Neither calculated nor measured, every value below is a machine-learned model's estimate of what the named method would find. Some random noise has been added.

What does ML-estimated HSE06 hybrid DFT give for the Eb (> 0 is attractive) for neutral pair from neutral constituents of a complex of a lanthanum atom occupying a silicon lattice site and a vanadium atom occupying a silicon lattice site in zinc blende SiGe (an ordered alloy)? 1.72 eV.
[ML-estimated HSE06 hybrid DFT] The binding energy (positive if they attract) (between neutral defects) for Ru on Ge's site next to interstitial H in diamond-cubic Ge (Fd-3m) is 2.3 eV.
Within ML-estimated HSE06 hybrid DFT, the pairing energy for neutral pair from neutral constituents (energy released on pairing) for a defect pair of molybdenum in an interstitial position and platinum in an interstitial position (Mo_{i}–Pt_{i}) in germanium comes to about 1.1 eV.
In the case of Cu on Si's site next to interstitial Nb in zinc-blende SiGe (F-43m, an ordered alloy), the pair binding energy (neutral pair from neutral constituents, positive means attraction) from ML-estimated HSE06 hybrid DFT is about 2.1 eV.
If you need the binding energy (positive if they attract) (between neutral defects) for a ruthenium–scandium defect pair (Ru(i)–Sc(i)) in diamond cubic Si, ML-estimated HSE06 hybrid DFT gives about 1.0 eV.
ML-estimated HSE06 hybrid DFT predicts the total binding energy for the vacancy-dopant cluster BeS2V in Si (remark: all defects neutral) to be 7.0 eV.
The short answer is that the ML-estimated HSE06 hybrid DFT total cluster binding energy for a vacant site bordered by two Al and two B in substitutional positions in Ge (remark: all defects neutral) is about 0.7 eV.
For the complex formed by Ca substituting for Si and a H interstitial defect (Ca_Si–H_i) in zinc-blende SiGe (ordered alloy), the binding energy (positive if they attract) (between neutral defects) at the ML-estimated HSE06 hybrid DFT level of theory is about 1.99 eV.
As for Au on Ge's site next to interstitial Pd in diamond-cubic Ge (Fd-3m), the pair binding energy for neutral defects (energy cost of separating the pair) with ML-estimated HSE06 hybrid DFT comes out at about 1.2 eV.
The ML-estimated HSE06 hybrid DFT value of the incremental interstitial binding energy for the dopant-decorated vacancy S3V in α-Ge after capturing interstitial Cu (remark: all defects neutral) is about 2.2 eV.
Our ML-estimated HSE06 hybrid DFT estimate of the attachment energy (one extra neutral interstitial joining a neutral cluster, positive if bound) for one Ru atom in an interstitial position attached to a vacancy whose nearest neighbours include three C in diamond-cubic Ge is 3.83 eV.
For the cobalt–zirconium complex (Co_i–Zr_Si) in silicon (Si), we find the ML-estimated HSE06 hybrid DFT binding energy of the complex (neutral pair from neutral constituents, > 0 is attractive) to be 1.3 eV.
The ML-estimated HSE06 hybrid DFT number for the pair binding energy for neutral pair from neutral constituents (> 0 is attractive) of Be on Ge's site next to O on Ge's site in diamond-cubic Ge (Fd-3m) is 1.32 eV.
[ML-estimated HSE06 hybrid DFT] The E_bind for neutral pair from neutral constituents (isolated defects minus complex) for a rhenium–nitrogen defect pair (Re_Ge–N_i) in α-Ge is 2.5 eV.
For the binding energy of the complex (positive = bound) for neutral defects of vanadium on a lattice site adjacent to F on a lattice site in Si, ML-estimated HSE06 hybrid DFT yields 2.4 eV.
Evaluating the Eb for neutral defects (isolated defects minus complex) for an yttrium substitutional neighboring oxygen in an interstitial position (Y(Si)–O(i)) in Si (silicon) with ML-estimated HSE06 hybrid DFT gives about 1.42 eV.
At the ML-estimated HSE06 hybrid DFT level, the incremental binding energy (separate cluster and interstitial minus the combined complex, all neutral) for Al at an interstitial site trapped by a vacancy with two C on neighbouring lattice sites in diamond-cubic Ge (Fd-3m) is 6.33 eV.
